Values estimated by a neural network (not calculations):

With ML-r2SCAN meta-GGA, we obtain for Ba3 Fe8 Mn8 Y3 Yb2 (No. 160) an incompressibility of 41.7 GPa.

With ML-r2SCAN meta-GGA, we obtain for Al8 Cu2 Lu1 Pd2 Pt10 (No. 1) an incompressibility of 185 GPa.